Learned estimates of DFT results for real and hypothetical materials (not calculations):

Within ML-r²SCAN+D3, a-SiSbTeS (atomic ratio Si:Sb:Te:S = 13:14:66:7) (remark: a learned potential made the glass) is found to have a formation energy of -0.03 eV per atom. AsNaOTe3 (P-3) was studied in ML-r²SCAN+D3, where its incompressibility equals 15.7 GPa. amorphous Zr60Ba25Ti15 oxide was studied in ML-r²SCAN with HSE06's shift (remark: a learned potential made the glass; this method failed a lab check), where its predicted band gap energy by the Tauc method equals 4.74 eV. The (111) face of Ti2TlW (Fm-3m) was studied in ML-RPBE, where its ΔE_H (RPBE) equals -0.90 eV. The Hf–Y exchange defect in CuHfS7Y3 (P63) (charge: 0) was studied in ML-r²SCAN, where its total energy change on exchanging the positions of two nearby atoms equals 1.28 eV. Within ML-r²SCAN+rVV10, a-Y21Zr12.5Hf3.3O63.2 (remark: a learned potential made the glass) is found to have a formation energy of -3.77 eV per atom. AlP(001) covered by Ti4P3 was studied in ML-r²SCAN, where its interface energy equals 1.10 J/m². Within ML-r²SCAN, Hf5Mn15Sb4 (I422) is found to have an electrical resistivity at 300 K of 181 μΩ cm. CaLi2O12V4 (P4/nbm) was studied in ML-r²SCAN, where its static relative permittivity equals 8.2. Within ML-r²SCAN, Cd2SeTe(001) covered by ZrGe is found to have an interface energy of 0.14 J/m². antimony(III) sulfide (Cc) was studied in ML-r²SCAN, where its direction-averaged coefficient of linear thermal expansion (CLTE) at 300 K equals 17.6 10⁻⁶/K. AsBa6F3Sb2 (Pnnm) was studied in ML-r²SCAN, where its E_form equals -2.36 eV per atom. Within ML-r²SCAN+rVV10, C8H16HgN6S2 (C2/c) is found to have a predicted energy band gap of 3.63 eV. Within ML-r²SCAN+rVV10 with HSE06 band edges, the Sb(0001)–CaMoO4(112) interface is found to have an electron injection barrier of 0.79 eV. Within ML-r²SCAN+rVV10, B2Ba2LaS4Se4Y (Cm) is found to have a direction-averaged coefficient of linear thermal expansion (CLTE) at 300 K of 12.1 10⁻⁶/K. Within ML-HSE06, the (100) surface of BiCuS2 (Pnma) (from the bulk band edges) is found to have an E_vac − E_VBM of 4.94 eV. La2O4Zn (P21/c) was studied in ML-r²SCAN, where its E_form equals -3.08 eV per atom. the Ni3S2(21-31) [R32]/GeSe(001) [Pnma] interface was studied in ML-r²SCAN+rVV10 (remark: this method failed a lab check), where its separation work equals 0.67 J/m². a-AlGeSbS (atomic ratio Al:Ge:Sb:S = 22:17:5:56) was studied in ML-r²SCAN with HSE06's shift (remark: a learned potential made the glass; this method failed a lab check), where its predicted band gap energy by the Tauc method equals 2.17 eV. Cl6LuNa3 (P21/c) was studied in ML-r²SCAN and r²SCAN+rVV10, where its high-frequency relative permittivity equals 2.70. Within ML-HSE06 + SOC, the interface of InGaP (In fraction 0.4375) with Hg0.0625Zn0.9375S0.6875Te0.3125, strained to MgS0.3125Se0.6875 (001) (remark: this method failed a lab check) is found to have a conduction band offset ΔEc (positive if lower in In0.4375Ga0.5625P) of -0.01 eV. Within ML-HSE06, Ca2Ga5In5O20Sr3 (C2/c) is found to have a predicted energy band gap of 3.55 eV. Within ML-r²SCAN+rVV10, the (10-17) face of MoSe14V6 (R3) is found to have a surface energy per unit area of 0.48 J/m². GdO6OsRa2 (Fm-3m) was studied in ML-r²SCAN, where its valence-band hole effective mass equals 2.16 m0.